Machine-learning estimates, not calculations

Within ML-estimated r2SCAN+rVV10, Cmce Ga(100) on Cmcm LaRh(111) is found to have a work of separation of 2.3 J/m².
P42/mnm V8N(100) on F-43m CuCl(110) was studied in ML-estimated r2SCAN+rVV10 (remark: this method failed a lab check: work of separation), where its work of separation equals 2.55 J/m².
a film of trigonal ZrTe2(0001) on tetragonal Nb4O5(201) was studied in ML-estimated r2SCAN+rVV10, where its work of separation equals 0.76 J/m².
a film of hexagonal ZrNi3(0001) on trigonal MgO2H2(0001) was studied in ML-estimated r2SCAN+rVV10 (remark: this method failed a lab check: work of separation), where its work of separation equals 0.85 J/m².
a film of tetragonal TaMoN(001) on tetragonal Ba3In2O6(001) was studied in ML-estimated r2SCAN+rVV10 (remark: this method failed a lab check: work of separation), where its work of separation equals 1.56 J/m².
Cmcm YGe(001) on Pnma NiGe(011) was studied in ML-estimated r2SCAN+rVV10, where its work of separation equals 2.11 J/m².
Within ML-estimated r2SCAN+rVV10, Sr(001) bonded to YTaO4(−111) (remark: this method failed a lab check: a work of adhesion's change between two substrates) is found to have a work of separation of 0.85 J/m².
Within ML-estimated r2SCAN+rVV10, a film of L21 Co2FeAl(111) on orthorhombic Pd7Se4(010) is found to have a work of separation of 3.37 J/m².